Q: What does ML-r2SCAN give for hexagonal In3Au3Rb2Pd (space group P-62m, hexagonal)?
A: The spectral reflectance R(λ) at 633 nm is 61.2 %.

Task: estimate the ML-r2SCAN+U result for tetragonal GeF4 (space group I4_1/a, tetragonal).
Answer: C44 14.5 GPa

Q: What does ML-r2SCAN give for orthorhombic Au2RhCa (space group Cmcm, orthorhombic)?
A: The average interband ε₂ between 800 and 2500 nm is 32.7.

Task: estimate the ML-r2SCAN result for rhombohedral Al7Pd2Y3 (space group R-3m, rhombohedral).
Answer: imaginary dielectric function ε_2 (interband only) at 1.5 eV 19.6

Task: estimate the ML-r2SCAN result for tetragonal Co2Al6La3Li4 (space group I4/mcm, tetragonal).
Answer: modulus of elasticity 86 GPa

Task: estimate the ML-r2SCAN+rVV10 shifted to the HSE06 gap result for K3Ce3US8 (space group R-3m).
Answer: theoretical maximum power conversion efficiency of a 0.5 μm thick solar cell from direct absorption 7.7 %

Q: What does ML-r2SCAN0 give for cubic ordered Mg0.75Zn0.25Te (space group P-43m, cubic)?
A: The calculated density is 4.15 g/cm^3.

Task: estimate the ML-r2SCAN+rVV10 result for orthorhombic Bi3CaSr (space group Pnna, orthorhombic).
Answer: cohesive energy with SOC 2.83 eV per atom

Q: What does ML-r2SCAN give for Pr2Be2GeO7 (space group P-421m)?
A: The highest e_31,f under substrate clamping is 0.244 C m⁻².

Q: What does ML-r2SCAN give for orthorhombic Bi3Rh2Sr3 (space group Cmcm, orthorhombic)?
A: The SOC-corrected formation energy is -0.69 eV per atom.

Q: What does ML-r2SCAN give for tetragonal MnCo4Sr2Si3 (space group P-4m2, tetragonal)?
A: The resistivity × MFP, worst axis is 57 ×10⁻¹⁶ Ω m².

Q: What does ML-r2SCAN give for hexagonal Ga3FeY4 (space group P-6m2, hexagonal)?
A: The modulus of elasticity is 83 GPa.